crystal & space group & case & theory & remark & result \\
\hline
orthorhombic Ti$_4$V$_4$Cr$_5$PdS$_{18}$ & No. 35 & - & ML-GGA-PBEsol & - & shear modulus 56 GPa \\
orthorhombic Hf$_2$ON$_2$ & No. 62 & I substitutional on O & ML-HSE & further charges may be stable & transition level above valence band (+1/0) 2.17 eV \\
(0001) hexagonal CaPd$_3$Mg$_5$ surface & No. 191 & - & ML-r²SCAN & - & work function 3.18 eV \\
orthorhombic CuHg$_2$MnTe$_4$ & No. 17 & - & ML-HSE & - & formation energy -0.29 eV/atom \\
GaP(110) contacted by Ru$_2$P & - & - & ML-r2SCAN with HSE06 band edges & this method failed a lab check & electron barrier 1.13 eV \\
In$_{0.6875}$Ga$_{0.3125}$As/In$_{0.3125}$Ga$_{0.6875}$P heterojunction grown on GaAs(110) & - & - & ML-HSE06+SOC & this method failed a lab check & hole barrier from the first layer into the second 0.72 eV \\
orthorhombic Ca$_2$Au$_5$Zn$_4$ & No. 71 & - & ML-r²SCAN & - & plasma frequency 5.00 eV \\
Pd(111)/Hf-terminated SrHfO$_3$(101) & - & - & ML-r2SCAN+rVV10 with HSE06 band edges & - & electron barrier 3.32 eV \\